* Si0.9375Ge0.0625/Ge on Si(001): ML-HSE06 + SOC (remark: this method failed a lab check) conduction band offset of Ge with respect to Si0.9375Ge0.0625 0.38 eV
* Zn0.375Cd0.625Se/Cd0.25Mg0.75S on InP(001): ML-HSE06 + SOC (remark: this method failed a lab check) conduction band offset of Cd0.25Mg0.75S with respect to Zn0.375Cd0.625Se 0.81 eV